Surrogate-model predictions

We ran ML-predicted r2SCAN+rVV10 on orthorhombic Nb2B3(010) on tetragonal Rb2CaH4(001) (remark: this method failed a lab check: work of separation) and found that its work of separation per unit area is 0.55 J/m².

We ran ML-predicted r2SCAN+rVV10 on hexagonal PtSn(10-10) on rhombohedral NaHoS2(10-14) (remark: this method failed a lab check: work of separation) and found that its work of separation per unit area is 0.79 J/m².

We ran ML-predicted r2SCAN+rVV10 on monoclinic Cu6Sn5(100) on tetragonal InGaP2(100) [zincblende (110)] (remark: this method failed a lab check: work of separation) and found that its work of separation per unit area is 1.19 J/m².

We ran ML-predicted r2SCAN+rVV10 on TiSi2(001) (Fddd) on monoclinic Pt3Si(11-1) and found that its work of separation per unit area is 3.89 J/m².

We ran ML-predicted r2SCAN+rVV10 on P42/mnm MoO2(101) on Cmc21 Zn2PN3(100) (remark: this method failed a lab check: work of separation) and found that its work of separation per unit area is 2.14 J/m².

When rhombohedral LiPb(11-20) on orthorhombic Ni3B(010) is calculated with ML-predicted r2SCAN+rVV10, the work of separation per unit area is 2.59 J/m².

We ran ML-predicted r2SCAN+rVV10 on cubic MgAg(100) on cubic CoSi2(110) and found that its work of separation per unit area is 2.25 J/m².

When tetragonal Ba2ZrO4(001) on orthorhombic CuSbS2(001) is calculated with ML-predicted r2SCAN+rVV10, the work of separation per unit area is 0.52 J/m².

When the Li(110)–VC(001) interface is calculated with ML-predicted r2SCAN+rVV10 (remark: this method has passed no lab check, and failed one on pairs that react), the interface separation energy is 2.02 J/m².

When P4/mmm MnPt(110) on R-3m CsICl2(01-12) is calculated with ML-predicted r2SCAN+rVV10 (remark: this method failed a lab check: work of separation), the work of separation per unit area is 1.36 J/m².

We ran ML-predicted r2SCAN+rVV10 on Td-TaIrTe4(001) on cubic NaBr(110) (remark: this method failed a lab check: work of separation) and found that its work of separation per unit area is 0.21 J/m².

When trigonal BaMg2P2(0001) on rhombohedral YI3(0001) is calculated with ML-predicted r2SCAN+rVV10, the work of separation per unit area is 0.27 J/m².

We ran ML-predicted r2SCAN+rVV10 on cubic SrTl(111) on cubic AuZn(100) and found that its work of separation per unit area is 1.99 J/m².

When hexagonal CdS(0001)A on corundum-type Cr2O3(0001) is calculated with ML-predicted r2SCAN+rVV10, the work of separation per unit area is 0.82 J/m².

When Fm-3m HfN(100) on Pm-3m NdHg(110) is calculated with ML-predicted r2SCAN+rVV10, the work of separation per unit area is 1.82 J/m².

We ran ML-predicted r2SCAN+rVV10 on cubic PdCu3(111) on C49 ZrSi2(010) and found that its work of separation per unit area is 3.65 J/m².